# Learned estimates of DFT results for materials that may not exist

Formula  Space group  Case  Theory  Remark  Result
Ga5Cu2Mg  Immm  -  ML-r2SCAN  -  interband ε2 (1.25 eV) 56.3
SnTiSrO5  Pmm2  -  ML-r2SCAN  -  predicted gap slope with log volume -2.88 eV
Pt5Ru  C2/m  -  ML-r2SCAN  -  universal anisotropy index 0.32
Cu4FeGa2InPa  P-3m1  -  ML-r2SCAN  -  reflectance (650 nm) 59.8 %
NpSr2Cl8  C2/m  -  ML-r2SCAN  -  predicted least direct gap 1.56 eV
SnNiMn  F-43m  -  ML-r2SCAN  -  volume 17.2 Å³/atom
BiVCrO6 (1 0 0) surface  P4_2nm  -  ML-r2SCAN+U  -  filled surface states above valence top 0.214 eV
Co21W2C6  Fm-3m  -  ML-r2SCAN  -  interband ε2 (0.5 eV) 84
Ga5AgS8  C2  -  ML-r2SCAN + spin-orbit coupling  -  conduction spin splitting coefficient α 0.0718 eV Å
tetragonal TaTe4(100) deposited on rhombohedral Ga2O3(01-12)  -  -  ML-r2SCAN+rVV10  -  interface dipole -0.42 eV
SrNi2(AsO4)2  R-3  -  ML-r2SCAN+U shifted to the HSE06 gap  -  efficiency of an ideal solar cell 0.5 μm thick by direct absorption 0.0 %
Na2Te4MoF6  Fdd2  -  ML-r2SCAN+rVV10 and HSE06  -  largest longitudinal g 160 mV m/N
Cs3Bi2PuS6  C2/m  -  ML-r2SCAN+rVV10  -  density 5.79 g/cm³
TaPt2  P6222  -  ML-r2SCAN  -  vibrational free energy (50 K) 21.3 meV/atom
Rh7Ba3B2  R-3m  -  ML-r2SCAN  -  interband ε2 (2 eV) 14.4
Ga2S3  Imm2  Si on Ga's site, in the growth that favours it most  ML-r2SCAN with HSE06 band edges  further charges may be stable  formation energy with Fermi level at valence band top (charge -1) 3.53 eV
AuSn5In26La8  C2/m  -  ML-r2SCAN  -  permittivity at 633 nm (ε1) -12.7
CaHfNi10Rh6O3  P4/mmm  -  ML-r2SCAN  -  transverse sound speed 2.81 km/s
BiSn2In  P4/mmm  -  ML-r2SCAN+rVV10  -  density 8.45 g/cm³
CuMg2MnO4  I-42m  -  ML-r2SCAN  -  reflectance (450 nm) 9.4 %
La5O10Se2Br3  C2/m  -  ML-r2SCAN shifted to the HSE06 gap  -  onset of direct absorption at 1 per μm 5.26 eV
AlZn2Rh5  I4/mmm  -  ML-r2SCAN  -  resistivity times mean free path along worst axis 14.4 ×10⁻¹⁶ Ω m²
Al2Ba4NaB8O18FBr2  P4_2nm  -  ML-r2SCAN  -  magnetic moment 0.000 μB/atom
Zn2Pd4TiMg  P4/mmm  -  ML-r2SCAN  -  elastic constant (C33) 162 GPa